Bi2Ge4O11 [P3] | ML-HSE06, on the structure from r²SCAN+rVV10 | high-frequency dielectric constant (HSE06) 3.54
BaMgMoO5 [P212121] | ML-hybrid DFT (HSE06) | optical dielectric constant 3.52
NiMo$_{3}$(PO$_{4}$)$_{6}$ [P1] | ML-hybrid DFT (HSE06) | optical dielectric constant 3.70
MgZnGeSe$_{3}$O [Fdd2] | ML-hybrid DFT (HSE06) | optical dielectric constant 5.30
Ba$_{3}$V$_{2}$Se$_{8}$ [R$\bar{3}$m] | ML-hybrid DFT (HSE06) | optical dielectric constant 7.11
Ge$_{2}$Li$_{2}$O$_{5}$ [C2/m] | ML-r²SCAN and HSE06 | optical dielectric constant 2.94
Ba2YSbO6 [C2/c] | ML-hybrid DFT (HSE06) | optical dielectric constant 3.76
Sr$_{6}$Y$_{2}$Al$_{4}$O$_{15}$ [P2/c] | ML-DFT (r2SCAN) | electronic contribution to the dielectric constant from r2SCAN 3.27
Na$_{4}$V$_{2}$O$_{7}$ [P2$_{1}$2$_{1}$2$_{1}$] | ML-PBE0 | optical dielectric constant 2.56
ThPtSb [F$\bar{4}$3m] | ML-DFT (r2SCAN) | electronic contribution to the dielectric constant from r2SCAN 18.6
AlRuO$_{4}$ [P2$_{1}$/c] | ML-hybrid DFT (HSE06) | optical dielectric constant 7.71
KGeON [Pca2$_{1}$] | ML-r²SCANh | optical dielectric constant 3.22
AgCu$_{2}$SbS$_{4}$ [I$\bar{4}$2m] | ML-DFT (r2SCAN) | optical dielectric constant 13.4
InBr4 [C2/c] | ML-r²SCAN+U+rVV10 and HSE06 | optical dielectric constant 3.60
SrCdSiBi2O7 [C2/c] | ML-hybrid DFT (HSE06) | optical dielectric constant 4.00
ZnGa2Se2S2 [C2] | ML-hybrid DFT (HSE06) | optical dielectric constant 5.89